# Surrogate-model predictions for materials that may not exist (not calculations)

ML-r2SCAN+rVV10 with HSE06 band edges run on Fm-3m Pt(111) on P-3m1 Li2CeN2(0001) (remark: this method failed a lab check) finished: Ec − EF at the interface = 1.5 eV
ML-r2SCAN+rVV10 run on glassy tantalum yttrium oxide (Y/(Ta+Y) = 0.09) (remark: a learned potential made the glass) finished: Young's modulus (Y) = 92 GPa
ML-r2SCAN run on RhPt2Ga3 (P4/mmm) finished: shear modulus = 43 GPa
ML-r2SCAN+rVV10 run on KTaSe3 (P63/mmc), (21-30) slab finished: vacuum work function = 5.0 eV
ML-r2SCAN+rVV10 on a learned potential's paths run on Ba4OBr6 (P63mc), diffusion of interstitial barium, ion charge: 2, path: the easiest finished: Em = 1.0 eV
ML-r2SCAN, quasi-harmonic to first order run on Ni2PdP (Cmcm) finished: αV/3 at room temperature (r2SCAN) = 12 ppm/°C
ML-HSE06 with spin-orbit coupling where it matters, over all directions run on Sr7Zn3O10 (P-6m2) finished: effective mass of electrons = 0.4 m0
ML-r2SCAN+rVV10 run on CuAlTe2 (Pmc21), temperature: 300 finished: directionally averaged lattice thermal conductivity κl at room temperature for a monoisotopic composition (Peierls–Boltzmann equation, r2SCAN) = 10 W/mK
ML-r2SCAN+rVV10 run on TaNbS2I2O2 (P-1) finished: effective mass of electrons = 1.5 m0
ML-r2SCAN with HSE06 band edges run on BaSiO3 (C2/c), fluorine substituting for oxygen (FO), in the growth that favours it most (remark: further charges may be stable) finished: formation energy (EF = Eg/2) = 0.2 eV
ML-r2SCAN+rVV10 run on TaS4 (C2/c), at 300 K finished: κ_lat without phonon-isotope scattering = 6 W/mK
ML-r2SCAN run on Sb3C2NCl18 (P213) finished: static εr = 5.9